Estimated by a model fitted to DFT

crystal; symmetry; case; method; remark; result
CaF₂; Fm3̄m, no. 225; N(F)–Be(Ca); surrogate DFT-HSE06; shallow levels aren't counted; trap level E_t − E_v (+3/+2) 1.93 eV
InGaZnO4; P2/m; La on Ga's site next to Mg on Zn's site, an ordered alloy; ML-DFT-HSE06; -; complex binding energy (> 0 is attractive) for neutral defects 0.03 eV